Formula; Symmetry; Case; Method; Remark; Result
Sr4AlZnAgIr; P4/mmm, #123; -; ML-DFT (r2SCAN); -; unscreened plasma frequency 3.8 eV
SnFeSe4; P2/m, #10; -; ML-r²SCAN+rVV10; -; heat of formation -0.3 eV/atom
MgAlPS; R3m; -; ML-HSE06, on the structure from r²SCAN; -; high-frequency dielectric constant (HSE06) 5.2
Tl2MnF6; Fm-3m, #225; -; ML-r²SCAN+U+rVV10 and HSE06; -; total (electronic + ionic) dielectric constant 12
Sb; R-3m, #166; dilute limit of Nb doping; ML-r²SCAN+rVV10; -; solution energy referenced to the solute's elemental chemical potential 1.6 eV
Sr3Sn; P63/m, #176; -; ML-DFT (r2SCAN); -; predicted energy gap 0.0 eV
LiBaAs; Immm, #71; -; ML-r²SCANh; -; optical dielectric constant 7.6
amorphous Pb33Se27Zn24Ti16 oxide; -; -; ML-r²SCAN+rVV10; a learned potential made the glass; formation energy E_f -1.7 eV/atom
MnCrTh2S6; P21/c, #14; -; ML-hybrid DFT (HSE06); -; predicted energy gap 1.8 eV
a-ZrO2 with a crystalline Ti3ScN4 overlayer; -; -; ML-DFT (r2SCAN); a learned potential made the glass; unrelaxed W_sep 2.0 J/m²
AgMg(110) coating on rock salt-structured VN(001); -; -; ML-r²SCAN+rVV10; this method failed a lab check; work of separation 1.4 J/m²
non-crystalline Hf0.56Al0.26Si0.18Ox; -; -; ML-r²SCAN+rVV10; a learned potential made the glass; mass density 6.8 g/cm^3
alpha-Cr; -; dilute limit of La doping; ML-DFT (r2SCAN); -; solution energy referenced to the solute's elemental chemical potential 4.8 eV
NbB2 on 6H-SiC(0001); -; -; ML-r²SCAN with HSE06 band edges; this method failed a lab check; barrier height ΦBn 0.1 eV
Bi12ZrO20 sillenite; -; -; ML-r²SCANh; -; total (electronic + ionic) dielectric constant 48
monoclinic HfTe3(001) contact to SnP2Se4(0001) [R-3m]; -; -; ML-r²SCAN+rVV10 with HSE06 band edges; this method failed a lab check; barrier height ΦBn 0.4 eV
SrTiO3/AgSbO3 on Sr0.5Pb0.5TiO3(001); -; -; an ML model of a dielectric-dependent hybrid + SOC; this method failed a lab check; Ev(first layer) - Ev(second layer) -0.4 eV
spinel ZnCr2O4(111) on top of α-GaGeTe(0001); -; -; ML-r²SCAN+rVV10; this method failed a lab check; work of separation 0.3 J/m²
Ag2SO3; P21/c; V on Ag's site; ML-DD-RSH-CAM; further charges may be stable; ε(0/-) − Ev 3.8 eV
Mg2Te3O8; C2/c; (001) surface; ML-DFT (r2SCAN); -; surface formation energy 0.4 J/m²
non-crystalline GaZrNbOx (Ga:Zr:Nb = 84:9:7); -; -; ML-r²SCAN+rVV10; a learned potential made the glass; formation energy E_f -2.2 eV/atom
YIn/GaP(001) stack; -; -; ML-r²SCAN with HSE06 band edges; this method failed a lab check; barrier height ΦBn 0.8 eV
PbTiO3/LaAl0.5Sc0.5O3 on SrTiO3(001); -; -; an ML model of a dielectric-dependent hybrid + SOC; this method failed a lab check; Ec(second layer) - Ec(first layer) 2.8 eV
cubic CdTe(111)B on top of cubic Si(111), fit 3; -; -; ML-r²SCAN+rVV10; this method failed a lab check; work of separation 1.5 J/m²